Output of a DFT surrogate for materials that may not exist (not simulated directly).

formula; symmetry; theory; distance to the next valence band [eV]
Ag9As9Au2O36Tl4; I4_122; ML-r2SCAN meta-GGA; 0.001
barium calcium antimonide Ba2CaSb2; Cmc2_1; ML-r2SCAN+rVV10; 0.038
AlCaN7O2Si5; P1; ML-r2SCAN meta-GGA; 0.383
Li2Na3Nb5P10S40; P-31c; ML-r2SCAN meta-GGA; 0.000
Sc4P2Se3; C2/m; ML-r2SCAN meta-GGA; 0.147
B15Br2H13MnN2O3; P-1; ML-r2SCAN+rVV10; 0.043
TeSe3; Cmcm; ML-r2SCAN+rVV10; 0.172
strontium lithium telluride SrLi2Te2; Pnma; ML-r2SCAN+rVV10; 0.014